Machine-learning estimates, not calculations

[ML-r2SCAN] SiC [F4̄3m, No. 216], vacancy-mediated H diffusion on the C sublattice, 3C, q = +1: migration barrier = 3.08 eV
[ML-predicted r2SCAN] CaF₂ (calcium fluoride) [Fm3̄m, No. 225], vacancy-mediated Sn diffusion on the Ca sublattice, fluorite-type, q = 0: migration barrier = 2.43 eV